Surrogate-model predictions

Formula	Functional	Work of separation [J/m²]
P63/mmc AlTi4N3(0001) on I-4 Ni3P(101)	ML-estimated r²SCAN+rVV10	5.02
A15 Nb<sub>3</sub>Te (110)/tetragonal CoSn<sub>2</sub> (101) stack	ML-estimated r²SCAN+rVV10	3.64